Predictions of a model fitted to DFT for materials that may not exist

Q: What does ML-r²SCAN, quasi-harmonic to first order give for the sodium magnesium zinc sulfide Na24MgZn3S16 (Cm, No. 8)?
A: The average linear CTE at 300 K (r2SCAN) is 24.9 ×10⁻⁶ K⁻¹.

Q: What does ML-DFT (r2SCAN) give for SrMoO4 (I41/a)?
A: The αV/3 at 300 K is 11.9 ×10⁻⁶ K⁻¹.

Q: What does ML-DFT (r2SCAN) give for the titanium nickel phosphide TiNiP2 (R3m, No. 160)?
A: The αV/3 at 300 K is 10.6 ×10⁻⁶ K⁻¹.

Task: estimate the ML-r²SCAN, quasi-harmonic to first order result for cubic pyrochlore Pt2Gd2O7.
Answer: average linear CTE at 300 K (r2SCAN) 6.2 ×10⁻⁶ K⁻¹

Q: What does ML-r²SCAN, quasi-harmonic to first order give for the Mg-Ag-In compound Mg4Ag15In (P4/mmm, No. 123)?
A: The average linear CTE at 300 K (r2SCAN) is 20.3 ×10⁻⁶ K⁻¹.

Task: estimate the ML-DFT (r2SCAN) result for Cu2SiS3 (Cmc21).
Answer: αV/3 at 300 K 10.6 ×10⁻⁶ K⁻¹

Task: estimate the ML-DFT (r2SCAN) result for ordered Cd0.75Mg0.25S (I-42m, No. 121).
Answer: αV/3 at 300 K 4.5 ×10⁻⁶ K⁻¹

Q: What does ML-DFT (r2SCAN) give for HgCu2GeO4 (I-42m, No. 121)?
A: The αV/3 at 300 K is 9.4 ×10⁻⁶ K⁻¹.

Q: What does ML-r²SCAN, quasi-harmonic to first order give for ZnSiSbP (I2_12_12_1, No. 24)?
A: The average linear CTE at 300 K (r2SCAN) is 6.5 ×10⁻⁶ K⁻¹.

Task: estimate the ML-DFT (r2SCAN) result for the zirconium manganese silicide ZrMn2Si2 (I4/mmm, No. 139).
Answer: αV/3 at 300 K 8.5 ×10⁻⁶ K⁻¹

Q: What does ML-r²SCAN+rVV10 give for KTaS5 (P21/c)?
A: The αV/3 at 300 K is 22.0 ×10⁻⁶ K⁻¹.

Task: estimate the ML-DFT (r2SCAN) result for BaSnB2O6 (P-1, No. 2).
Answer: αV/3 at 300 K 5.8 ×10⁻⁶ K⁻¹